Estimated by a model fitted to DFT

Task: estimate the ML-r²SCAN+rVV10 result for a film of LaLuO3(100) on Ba3MgNb2O9(11-20).
Answer: work of separation 2.13 J m-2

Task: estimate the ML-r²SCAN+rVV10 result for a film of Ni3Sn4(20-1) on HfTe5(010).
Answer: work of separation 0.74 J m-2

Task: estimate the ML-r²SCAN+rVV10 result for P-421c Pd4Se(100) on Pm-3m HoTl(110).
Answer: work of separation 3.56 J m-2

Q: What does ML-r²SCAN+rVV10 give for Pm-3m RuAl(100) on Fm-3m GeTe(111) (remark: this method failed a lab check: work of separation)?
A: The work of separation is 3.96 J m-2.

Q: What does ML-r²SCAN+rVV10 give for a film of Fe3O4(110) on orthorhombic perovskite BaTiO3(010) (remark: this method failed a lab check: work of separation)?
A: The work of separation is 2.38 J m-2.

Q: What does ML-r²SCAN+rVV10 give for a film of Tm(10-10) on DyH2(110)?
A: The work of separation is 1.76 J m-2.

Q: What does ML-r²SCAN+rVV10 give for a film of Li(110) on TaGe2(10-10)?
A: The work of separation is 2.17 J m-2.

Q: What does ML-r²SCAN+rVV10 give for a film of LaMg2(111) on BP(111)B (remark: this method failed a lab check: work of separation)?
A: The work of separation is 3.25 J m-2.

Task: estimate the ML-r²SCAN+rVV10 result for Pmmn Cu3Sn(021) on Pna21 BiInO3(100) (remark: this method failed a lab check: work of separation).
Answer: work of separation 1.1 J m-2

Q: What does ML-r²SCAN+rVV10 give for R-3m NaN3(01-12) on Cmc21 SrBi2Ta2O9(100)?
A: The work of separation is 0.66 J m-2.

Task: estimate the ML-r²SCAN+rVV10 result for I4/mcm Hf2Si(211) on Fm-3m Yb(100).
Answer: work of separation 2.1 J m-2

Task: estimate the ML-r²SCAN+rVV10 result for a film of MgPd(100) on ZrAl3(001).
Answer: work of separation 3.84 J m-2

Task: estimate the ML-r²SCAN+rVV10 result for a film of SrSi6N8(100) on MgTa2O6(100).
Answer: work of separation 2.52 J m-2

Q: What does ML-r²SCAN+rVV10 give for a film of LaNbO4(22-1) on InSe(0001) (P-6m2)?
A: The work of separation is 0.45 J m-2.

Task: estimate the ML-r²SCAN+rVV10 result for a film of VP(10-10) on Cr2AlC(0001).
Answer: work of separation 4.05 J m-2

Task: estimate the ML-r²SCAN+rVV10 result for Pnnm CuSe2(010) on P63/m Nb3Te4(10-10).
Answer: work of separation 1.18 J m-2